compound, space group, method, estimated energy gap [eV]
Si7PtW8C2O36, P1, ML-HSE06 hybrid DFT, 2.44
AgInW2O8, C2/c, ML-HSE06 hybrid DFT, 3.34
monoclinic Na2CeMgTe4, P2/m, ML-HSE06 hybrid DFT, 1.17
tetragonal Li7AgMg48Sc8O64, I4/mmm, ML-HSE06 hybrid DFT, 4.44